# A fitted model's guesses (not calculations)

SrIn2O4 (space group P2_1/c, no. 14) was studied in ML-DFT-HSE06, where its predicted band gap with spin-orbit coupling equals 2.75 eV. Fm-3m Ag(100) on P63/mmc Ta4AlC3(0001) was studied in ML-r²SCAN+rVV10, where its contact potential equals -0.58 eV. Within ML-DFT-r2SCAN, Ca2AgGa3Al4 (space group P-4m2, no. 115) is found to have a hydrostatic bulk modulus of 68 GPa. InCrS3 (space group Cmc2_1, no. 36) (temperature: 300 K) was studied in ML-r²SCAN+rVV10, where its lattice thermal conductivity in 100 nm grains equals 5.4 W/(m K). K2MgZrSe4 (space group P2/m, no. 10) was studied in ML-r²SCAN + SOC, where its valence spin splitting coefficient α equals 0.0000 eV Å. Within ML-r²SCAN+rVV10, Sc2CrN3 (space group P2_1/c, no. 14) is found to have a Debye temperature of 877 K. MnFe3As2N2 (space group P-43m, no. 215) was studied in ML-DFT-r2SCAN, where its hydrostatic bulk modulus equals 80 GPa. Within ML-r²SCAN+rVV10 and r²SCAN, Zr4Re2HgC2O12 (space group P-3) is found to have an electron polaron mass of 3.27 m_e. Within ML-r²SCAN+rVV10 with HSE06 band edges, the orthorhombic YAlO3(001)/ZnAs4(100) [P4_12_12] interface is found to have a conduction offset (film less substrate) of 3.09 eV. Mg5Te4O (space group I422, no. 97) (temperature: 300 K) was studied in ML-r²SCAN+rVV10, where its frequency below which heat is carried (90%) equals 123 cm-1. A (103)-oriented surface of K2CdSnO4 (space group I-4, no. 82) (from the bulk band edges) was studied in ML-DFT-HSE06, where its electron affinity equals 2.71 eV. Within ML-DFT-r2SCAN, FeNi6Mn5 (space group Cmmm, no. 65) is found to have a mean sound speed of 3.68 km/s.